Q: What does ML-DFT-HSE06 give for AlCrN3 (space group C2/c) (remark: without LO-TO splitting)?
A: The highest-frequency Γ mode without LO–TO splitting is 1062 cm-1.

Q: What does ML-DFT-r2SCAN give for Sc solute in Al at 700 K?
A: The free energy change per solute atom on segregation from the bulk to grain boundaries is -0.4 eV.